Estimates, from a fitted model

For each compound: ML-estimated incompressibility [GPa]; ML-estimated thermal conductivity [W/(cm K)]
Sr3Rh2(SiO4)3: 140 0.0383
In2SnGe2: 50 0.209
Ge7.85Sn0.15Se8.1: 35 0.0150
CeSc2Si2: 75 0.0274
Fe3Bi3Co2O11: 90 0.0279
CaTeNiN6: 56 0.0454
LuInSe2 [Fm-3m]: 43 0.0122
HgV0.36Te0.64: 40 0.0083